# Properties predicted by machine learning for possibly hypothetical materials (not first-principles results)

Calculations on TiSiC$_{2}$O$_{7}$ (Pca2$_{1}$) with ML-r²SCAN yield an electron effective mass of 9.2 electron masses.

Calculations on RbCuUSe3 (Cmcm) with ML-HSE06 yield a predicted band gap of 2.02 eV.

Calculations on the (110) surface of Cd4OSe3 (P-43m) with ML-r²SCAN yield a surface energy of 0.37 J/m².

With ML-r²SCAN, we obtain for the (103) surface of TbCo4B4 (P42/nmc) a work function of 4.22 eV.

Calculations on strontium orthosilicate (Sr$_{2}$SiO$_{4}$) (P2$_{1}$/c) with ML-r²SCAN yield a shear modulus of 50 GPa.

Calculations on a neutral Sr vacancy in Sr3RhSn5 (P-62m) (Sr-rich) with ML-r²SCAN yield a formation energy of 2.67 eV.

Calculations on amorphous Co39Hf31Nb30 oxide with ML-r2SCAN+rVV10 (remark: a learned potential made the glass) yield a Young's modulus of 103 GPa.

With ML-HSE06+D3, we obtain for Sc$_{2}$OH$_{4}$ (R3m) a predicted band gap of 0.47 eV.

With ML-r2SCAN+rVV10 with HSE06 band edges, we obtain for the cubic AgCl(110)/HfO$_{2}$(110) (Pca2$_{1}$) heterojunction a valence offset (film less substrate) of 1.51 eV.

With ML-r²SCAN, we obtain for SrPd$_{2}$Al (Pmmn) a bulk modulus of 58 GPa.

With ML-r2SCAN+U and HSE06, we obtain for YTa2AlO8 (C2/c) a static dielectric constant of 17.0.

With ML-r2SCAN+U, we obtain for the (20-1) surface of SrV(PO4)2 (C2/m) (from the bulk band edges) an ionization energy of 7.45 eV.